Estimates, from a fitted model

For each compound: ML-estimated fundamental gap [electron volts]; ML-estimated electronic dielectric constant; ML-estimated formation enthalpy [eV/atom]
Nb2CuZrS10 = 1.08 9 -1.0
CaSPdO6 = 2.09 4.0 -1.7
CsBaH3 = 4.13 3.3 -0.48
Rb1.56Ni0.6Ti7.4O16 = 2.59 4.7 -3.1
TiSnS3 = 0.80 11 -1.1
Ba2Nb2V2PbO14 = 2.42 4.1 -2.6
Ge0.97Hf0.03O2 (Fm-3m) = 4.46 4.0 -2.0
K2S0.9Se0.1 = 2.08 3.0 -1.3
Ba3Be2O5 = 5.28 3.5 -3.0
Na2YbInB6O13 = 3.70 2.7 -2.7
GaAs0.91Sb0.09 = 1.15 12 -0.38
Cd0.9672Sb0.0104Bi0.0312Se0.9912 = 1.74 6.5 -0.67
Te1.95Ir0.67Se0.05 = 0.26 19 -0.33
Tl3SbCl6 = 3.12 4.4 -1.0
PtS1.94Se0.06 = 0.90 15 -0.36
ZnS0.7Se0.3 = 3.19 5.4 -1.0
Ba2Mn0.6Zn0.4TeO6 = 2.90 4.0 -2.4
Na0.3Li2.7Sb5O14 = 4.00 3.5 -1.8
Er2FeS4 = 1.54 6.1 -1.8
Cr0.0025Ge0.969Mo0.0025In0.026O2 = 4.56 3.2 -1.9
As0.94P0.06 = 0.69 15 0.01
ScSe4As = 1.28 8 -0.79
H2Hg = 3.70 5.0 0.26
Co2S3 = 0.52 14 -0.53
NiSe6S13 = 1.73 6.3 -0.05
TiBa2PdGe2O10 (P-1) = 2.55 3.8 -2.4
CdCrClO1.97Se0.03 (P2_1/m) = 2.45 4.2 -1.8
Ca2.9Sm1.1Bi3 = 0.17 14 -1.0
In0.97Ga0.03N = 0.96 6.9 -0.10
FeOCl0.97F0.03 = 2.45 4.8 -1.4
PtSi3P3 = 1.54 14 -0.51
Pb0.71Sn0.29Se = 0.08 26 -0.48